Neural-network predictions for known or invented materials (not simulated directly)

At the ML-r²SCAN+rVV10 level, the (100) K$_2$SnTe$_4$ surface (Pnma, No. 62) shows a surface energy γ of 0.3 J m-2. At the ML model of a learned potential level, glassy Si$_7$Sb$_{21}$Te$_{49}$Se$_{23}$ shows a dens. of 5.3 g/cm3. According to ML-r2SCAN, RbNa11Rh6F36 (P3) has an estimated band-gap energy of 0.4 eV. According to ML-r2SCAN, VNbIrGa (F-43m, No. 216) has an estimated band-gap energy of 0.0 eV. According to ML-r2SCAN, ZrRhMoGa (F-43m, No. 216) has a compression modulus of 185 GPa. According to ML-r²SCAN with HSE06's shift, amorphous Si49B33Co18 oxynitride with 27% N (remark: a learned potential made the glass; this method failed a lab check) has an estimated band gap energy by the Tauc method of 4.5 eV. According to ML-r²SCAN+rVV10 with HSE06 band edges, ML BiOI/V(110) (remark: this method failed a lab check) has an electron injection barrier of -0.6 eV. At the ML-r2SCAN level, the (112) Fe$_9$Cu surface (P4/mmm, No. 123) shows a surface energy γ of 2.5 J m-2. According to ML-r²SCAN+rVV10, the (331) Mg$_2$PtAg surface (Fm-3m, No. 225) has a work function of 4.0 eV. At the ML-r2SCAN level, Y$_8$Ca$_7$WO$_4$(O$_2$)$_{14}$ (P1, No. 1) shows an enthalpy of formation of -2.7 eV/atom. At the ML-r2SCAN level, melt-quenched amorphous Co$_{68}$Fe$_8$B$_{24}$ (remark: a learned potential made the glass) shows a formation energy E$_f$ of 0.0 eV/atom. According to ML-r²SCAN+rVV10, the trigonal Ag$_2$F(01-11)/tetragonal BaTiO$_3$(100) interface (remark: this method failed a lab check) has a separation work of 1.4 J m-2.